Estimates for ideal, clean interfaces

Calculations on Mo₅Ge₃(110) grown on ZnTe(110) with ML-estimated r²SCAN+rVV10 (remark: this method failed a lab check: work of separation) yield a work of separation W_sep of 1.67 J m-2.

Calculations on Pd₃S(110) grown on BiCuS₂(001) with ML-estimated r²SCAN+rVV10 (remark: this method failed a lab check: work of separation) yield a work of separation W_sep of 1.3 J m-2.